{"compound": "BaCaZnO3", "space_group": "Cmcm", "method": "ML-GW (G₀W₀@r2SCAN)", "predicted electronic band gap [eV]": 4.9}
{"compound": "NaDy(SeO4)2", "space_group": "P-3m1", "method": "ML-hybrid DFT (HSE06)", "remark": "4f levels left out", "predicted electronic band gap [eV]": 5.8}
{"compound": "Rb3AsSe4", "space_group": "Pnma", "method": "ML-hybrid DFT (HSE06)", "predicted electronic band gap [eV]": 2.4}
{"compound": "YGaF6", "space_group": "R-3", "method": "ML-hybrid DFT (HSE06)", "predicted electronic band gap [eV]": 9.2}
{"compound": "Zr11V7O2F11", "space_group": "P-1", "method": "ML-hybrid DFT (HSE06)", "predicted electronic band gap [eV]": 0.0}
{"compound": "Ba6Sn2NF", "space_group": "Fm-3m", "method": "ML-hybrid DFT (HSE06)", "predicted electronic band gap [eV]": 0.1}
{"compound": "Ca3TaNbSb3O12", "space_group": "P2_1", "method": "ML-hybrid DFT (HSE06)", "predicted electronic band gap [eV]": 1.3}
{"compound": "Na2CdGaPSe3", "space_group": "P2_1/m", "method": "ML-DD-RSH-CAM with spin-orbit coupling", "predicted electronic band gap [eV]": 2.4}
{"compound": "Ba4PbBi3O12", "space_group": "C2/m", "method": "ML-hybrid DFT (HSE06)", "predicted electronic band gap [eV]": 0.0}
{"compound": "Cd2In4GeSiP8", "space_group": "P-42m", "method": "ML-hybrid DFT (HSE06)", "predicted electronic band gap [eV]": 1.5}
{"compound": "Ca9CdSe10", "space_group": "C2/m", "method": "ML-hybrid DFT (HSE06)", "predicted electronic band gap [eV]": 2.9}
{"compound": "BiAg2AsS4", "space_group": "Pmn21", "method": "ML-hybrid DFT (HSE06)", "predicted electronic band gap [eV]": 1.8}
{"compound": "Zn2InSbTe2", "space_group": "Imm2", "method": "ML-hybrid DFT (HSE06)", "predicted electronic band gap [eV]": 1.5}
{"compound": "Li5VSi2O8", "space_group": "C2", "method": "ML-hybrid DFT (HSE06)", "predicted electronic band gap [eV]": 3.4}
{"compound": "In3Te8H", "space_group": "Cmcm", "method": "ML-hybrid DFT (HSE06)", "predicted electronic band gap [eV]": 0.7}
{"compound": "BaMgNiF6", "space_group": "P-31c", "method": "ML-hybrid DFT (HSE06)", "predicted electronic band gap [eV]": 6.7}
{"compound": "V5P6O24Pu", "space_group": "P1", "method": "ML-hybrid DFT (HSE06)", "predicted electronic band gap [eV]": 1.3}
{"compound": "ScBrCl2", "space_group": "P2_1/m", "method": "ML-hybrid DFT (HSE06)", "predicted electronic band gap [eV]": 4.3}
{"compound": "NaNb3O8", "space_group": "Pmmn", "method": "ML-hybrid DFT (HSE06)", "predicted electronic band gap [eV]": 4.1}
{"compound": "PSbO5", "space_group": "C2/m", "method": "ML-hybrid DFT (HSE06)", "predicted electronic band gap [eV]": 4.6}
{"compound": "Ca2SiN2", "space_group": "Cmce", "method": "ML-hybrid DFT (HSE06)", "predicted electronic band gap [eV]": 0.1}
{"compound": "pyrochlore Nd2Ti2O7", "method": "ML-hybrid DFT (HSE06)", "remark": "4f levels left out", "predicted electronic band gap [eV]": 4.5}
{"compound": "Ag3W3O9(AsO4)", "space_group": "R-3m", "method": "ML-hybrid DFT (HSE06)", "predicted electronic band gap [eV]": 3.4}
{"compound": "SrCuAlTe3", "space_group": "P2_1/m", "method": "ML-hybrid DFT (HSE06)", "predicted electronic band gap [eV]": 0.9}
{"compound": "Al50PtRh9N", "space_group": "P1", "method": "ML-hybrid DFT (HSE06)", "predicted electronic band gap [eV]": 0.0}
{"compound": "NaReO4", "space_group": "Cmcm", "method": "ML-hybrid DFT (HSE06)", "predicted electronic band gap [eV]": 5.7}
{"compound": "Ba2GaIrO6", "space_group": "Fm-3m", "method": "ML-hybrid DFT (HSE06)", "predicted electronic band gap [eV]": 0.9}
{"compound": "Ca4Bi2(TiO3)(OH)12·5H2O", "space_group": "P1", "method": "ML-hybrid DFT (HSE06)", "predicted electronic band gap [eV]": 4.7}
{"compound": "Ba4SrBr10", "space_group": "I4/m", "method": "ML-hybrid DFT (HSE06)", "predicted electronic band gap [eV]": 5.6}
{"compound": "RuIrBi4C6O6F26", "space_group": "P1", "method": "ML-hybrid DFT (HSE06)", "predicted electronic band gap [eV]": 2.4}
{"compound": "La3Tc2O10", "space_group": "Immm", "method": "ML-hybrid DFT (HSE06)", "predicted electronic band gap [eV]": 0.9}
{"compound": "CoInTiS3", "space_group": "P21/m", "method": "ML-hybrid DFT (HSE06)", "predicted electronic band gap [eV]": 1.0}